Estimated by a model fitted to DFT

[ML-estimated HSE06] α-quartz SiO2, nearest-neighbour configuration of substitutional P on the Si site and Te substituting for O: energy released by the reaction P_Si(+1) + Te_O(0) → P_Si–Te_O(+1) = 0.7 eV
[ML-estimated HSE06] θ-Al2O3, complex of substitutional lanthanum on the aluminum sublattice and magnesium at an aluminum site: binding energy (positive if they attract) (La_Al(+1) + Mg_Al(-1) → La_Al–Mg_Al(0)) = 0.78 eV